CuPd$_4$Se in Cmmm, No. 65; ML-PBEsol; abs(P(E$_F$)) 4.3 %